Estimates, from a fitted model

# ML-estimated Young's modulus [gigapascals]; ML-estimated volume modulus [GPa]
Fe2Mn2Si5Sr6: 73 49
Be24Mn4Pr3Sn4V2: 210 120
Hf0.92Zr0.08C0.97: 440 240
Ga2HfY: 145 90
Mo0.92W0.08NbV: 167 220
Al2H: 79 60
LiNSr: 76 60
Al2Fe2O7Sr: 113 100
Na9Ce2Ni3P7: 60 42
Sr0.065Ti0.585Ta0.11V0.24C: 415 230
CsGa0.2In0.8Sb4: 32.3 23
Al3N: 163 100
ZrGe0.0258Si0.8342S0.1: 231 140
C2GdIr2: 207 200
FeB0.2Te0.8: 57 44
rhombohedral Ta0.459Nb0.081Fe0.37Al0.09 (R-3m): 258 220